Crystal & Space group & Case & Functional & Remark & Result \\
\hline
tetragonal BiAgPt$_{5}$ & No. 123 & - & ML-r2SCAN & - & rigidity modulus 45.6 GPa \\
tetragonal MgP$_{2}$ & No. 96 & - & ML-r2SCAN & without LO-TO splitting & highest Γ-point phonon frequency 468 cm-1 \\
Ca6La3Cu3Bi3Cl20 & Cm & - & ML-r2SCAN & - & hole effective mass m$_{h}$* 3.3 m_0 \\
tetragonal CrTa$_{2}$B$_{2}$ & No. 127 & - & ML-r2SCAN & - & rigidity modulus 226 GPa \\
PdGa/CdSe(000$\bar{1}$) metal-semiconductor junction & - & - & ML-r2SCAN & - & interfacial energy σ 0.87 J m⁻² \\
(11$\bar{2}$1) hexagonal RhSm$_{2}$Ge$_{3}$ surface & No. 191 & - & ML-r2SCAN & - & surface energy σ 1.17 J m⁻² \\
trigonal Mg$_{2}$SeO & No. 156 & point defect Li$_{\mathrm{Mg}}$ & ML-r2SCAN with HSE06 band edges & further charges may be stable & trap level E$_{t}$ − E$_{v}$ (0/-1) 0.88 eV \\
Zn2SrTeO6 & C2/m & at 300 K & ML-r2SCAN & - & lattice thermal conductivity without isotope scattering 3.17 W/mK \\
HfPt$_{3}$/AlN(10$\bar{1}$0) metal-semiconductor junction & - & - & ML-r2SCAN & - & interfacial energy σ 2.24 J m⁻² \\
hexagonal ordered Ba$_{0.5}$Sr$_{0.5}$IF$_{7}$ & No. 173 & - & ML-r2SCAN+U & - & hole effective mass m$_{h}$* 15.3 m_0 \\
melt-quenched amorphous Ge$_{49}$Te$_{32}$Se$_{19}$ (at.%) & - & - & ML-r2SCAN with HSE06's shift & a learned potential made the glass; this method failed a lab check & predicted Tauc band gap 0.48 eV \\
hexagonal AgCuBa$_{2}$ & No. 176 & - & ML-r2SCAN & - & unscreened plasma frequency 2.50 eV \\
tetragonal Y$_{2}$Sb & No. 139 & - & ML-r2SCAN & - & bulk modulus 65 GPa \\
(310) orthorhombic Fe$_{5}$WHf$_{3}$ surface & No. 63 & - & ML-r2SCAN & - & vacuum work function 3.94 eV \\
melt-quenched amorphous (Al$_{2}$O$_{3}$)$_{0.44}$(Ta$_{2}$O$_{5}$)$_{0.35}$(Nb$_{2}$O$_{5}$)$_{0.21}$ & - & - & ML-r2SCAN & a learned potential made the glass & total dielectric constant (electronic + ionic) 13.7 \\
melt-quenched amorphous P$_{38}$Te$_{43}$Se$_{4}$S$_{15}$ (at.%) & - & - & ML-r2SCAN+rVV10 & a learned potential made the glass & mass per unit volume 4.30 g/cm3 \\
rhombohedral CrVMg$_{4}$Sr$_{2}$F$_{16}$ & No. 160 & - & ML-r2SCAN+U and HSE06 & - & high-frequency dielectric constant 2.12 \\
melt-quenched amorphous Si$_{24}$S$_{76}$ (at.%) & - & - & an ML model of a learned potential & - & density (d) 1.79 g/cm3 \\
Y$_{3}$Co–amorphous ZrO$_{2}$ interface & - & - & ML-r2SCAN & a learned potential made the glass; this method failed a lab check & effective work function 3.57 eV \\
bcc W(110)/antifluorite Na$_{2}$O(111) & - & - & ML-r2SCAN+rVV10 with HSE06 band edges & this method failed a lab check & Schottky barrier Φ$_{n}$ 2.62 eV \\
monoclinic In$_{3}$Cu$_{2}$Sr$_{3}$ & No. 10 & - & ML-r2SCAN & - & unscreened plasma frequency 3.96 eV \\
Mo(110) on YAlO3(001) (orthorhombic perovskite structure) & - & - & ML-r2SCAN+rVV10 & this method failed a lab check & work of separation 1.98 J m⁻² \\
cubic TiNiSn(100) deposited on rhombohedral RbHoS$_{2}$(10$\bar{1}$4) & - & - & ML-r2SCAN+rVV10 & this method failed a lab check & work of separation 1.17 J m⁻² \\
melt-quenched amorphous La$_{0.31}$Al$_{0.28}$Nb$_{0.25}$Hf$_{0.16}$O$_{1.67}$N$_{0.11}$ & - & - & ML-r2SCAN+rVV10 & a learned potential made the glass & mass per unit volume 5.75 g/cm3 \\